Surrogate-model predictions

Q: What does surrogate r2SCAN+rVV10 give for tetragonal NbP(001) deposited on SnSe(010) [Cmcm] (remark: this method failed a lab check: work of separation)?
A: The ideal work of separation (W_sep) is 2.51 J m-2.

Q: What does surrogate r2SCAN+rVV10 give for tetragonal HfO2(101) deposited on tetragonal BaO2(110)?
A: The ideal work of separation (W_sep) is 0.85 J m-2.

Task: estimate the surrogate r2SCAN+rVV10 result for the interface between Cd(0001) and Si-ended W5Si3(110) (remark: this method has passed no lab check, and failed one on pairs that react).
Answer: separation work 1.37 J m-2

Task: estimate the surrogate r2SCAN+rVV10 result for zinc-blende ZnTe(111)B deposited on cubic GaSb(111)A.
Answer: ideal work of separation (W_sep) 1.22 J m-2

Task: estimate the surrogate r2SCAN+rVV10 result for tetragonal Mn3Ga(001) deposited on cubic LaSe(100).
Answer: ideal work of separation (W_sep) 1.61 J m-2

Task: estimate the surrogate r2SCAN+rVV10 result for the interface between Co(0001) and Si-ended RuSi(111) (remark: this method has passed no lab check, and failed one on pairs that react).
Answer: separation work 3.77 J m-2

Q: What does surrogate r2SCAN+rVV10 give for cubic CoSi2(111) deposited on orthorhombic Ag3PS4(010) (remark: this method failed a lab check: work of separation)?
A: The ideal work of separation (W_sep) is 1.21 J m-2.

Task: estimate the surrogate r2SCAN+rVV10 result for orthorhombic Ca3VN3(100) deposited on ferroelectric orthorhombic HfO2(100).
Answer: ideal work of separation (W_sep) 1.4 J m-2

Task: estimate the surrogate r2SCAN+rVV10 result for orthorhombic GeS(001) deposited on rock-salt NaH(100).
Answer: ideal work of separation (W_sep) 0.26 J m-2

Q: What does surrogate r2SCAN+rVV10 give for trigonal SrGeTeO6(11-20) deposited on tetragonal GeO2(100)?
A: The ideal work of separation (W_sep) is 0.87 J m-2.

Task: estimate the surrogate r2SCAN+rVV10 result for P63/m Sr3GaN3(10-11) on Cmcm DyCl3(010).
Answer: ideal work of separation (W_sep) 0.5 J m-2

Q: What does surrogate r2SCAN+rVV10 give for MAX-phase Ti2GaN(0001) deposited on cubic ZrIr3(111)?
A: The ideal work of separation (W_sep) is 5.45 J m-2.

Task: estimate the surrogate r2SCAN+rVV10 result for cubic BaNbO3(100) deposited on antiperovskite Ti3AlN(100).
Answer: ideal work of separation (W_sep) 3.77 J m-2

Q: What does surrogate r2SCAN+rVV10 give for I41/amd Mo2N(001) on I4/mcm CuAl2(211)?
A: The ideal work of separation (W_sep) is 2.81 J m-2.

Task: estimate the surrogate r2SCAN+rVV10 result for hexagonal WC(11-20) deposited on cubic FeNi3(111).
Answer: ideal work of separation (W_sep) 4.26 J m-2

Task: estimate the surrogate r2SCAN+rVV10 result for monoclinic HgCdO2(100) deposited on cubic Cs2GeF6(111).
Answer: ideal work of separation (W_sep) 0.26 J m-2